Estimated by a model fitted to DFT

formula & symmetry & case & method & remark & result \\
\hline
wurtzite GaN & P63mc & Ta on Ga's site next to interstitial Ga & ML-predicted DFT-HSE06 & shallow levels aren't counted & E$_c$ − ε(+2/+1) 1.08 eV \\
tetragonal strontium titanium trioxide & - & diffusion of interstitial Zn, q = 0 & ML-predicted DFT-HSE06 & - & migration barrier 1.13 eV \\
cubic Y2O3 & Ia-3 & interstitial Cu next to interstitial Na & ML-predicted DFT-HSE06 & shallow levels aren't counted & E$_c$ − ε(+4/+3) 5.45 eV \\
rutile germanium(IV) oxide & P4$_2$/mnm & Co$_{\mathrm{i}}$–F$_{\mathrm{O}}$ complex & ML-DFT-HSE06 & - & binding energy (positive = bound) for neutral defects 0.16 eV \\
2H-tungsten(IV) sulfide & - & Ni$_{\mathrm{i}}$–Ti$_{\mathrm{W}}$ complex & ML-predicted DFT-HSE06 & - & binding energy (positive = bound) for Ti$_{\mathrm{W}}^{-1}$ + Ni$_{\mathrm{i}}^{+1}$ -> (Ti$_{\mathrm{W}}$–Ni$_{\mathrm{i}}$)$^{0}$ 0.92 eV \\
Ge & Fd-3m & Ta migration by the interstitial mechanism, diamond-cubic, charge +1 & surrogate DFT-r2SCAN & - & migration barrier 1.57 eV \\
monoclinic hafnium(IV) oxide & P2$_1$/c & P$_{\mathrm{O}}$–Ba$_{\mathrm{Hf}}$ complex & ML-estimated DFT-HSE06 & shallow levels aren't counted & ε(+1/-1) − E$_v$ 2.95 eV \\
β-trisilicon tetranitride & - & diffusion of interstitial Al, q = -1 & estimated DFT-HSE06 & - & migration barrier 0.62 eV \\
monoclinic ZrO2 & P21/c & C on O's site next to a vacancy of Zr & ML-predicted DFT-HSE06 & - & binding energy (positive = bound) for Fermi level at the conduction band minimum -1.48 eV \\
hafnium zirconate & Pc & Na$_{\mathrm{Hf}}$–Hf$_{\mathrm{O}}$ complex, long-range-ordered alloy & ML-DFT-HSE06 & shallow levels aren't counted & E$_c$ − ε(-2/-3) 1.14 eV \\
cassiterite (tin(IV) oxide) & - & Zn$_{\mathrm{Sn}}$–Mg$_{\mathrm{Sn}}$ complex & ML-estimated DFT-HSE06 & shallow levels aren't counted & ε(-3/-4) − E$_v$ 2.62 eV \\
diamond-cubic carbon & - & diffusion of interstitial Fe, q = 0 & ML-estimated DFT-r2SCAN & - & migration barrier 1.43 eV \\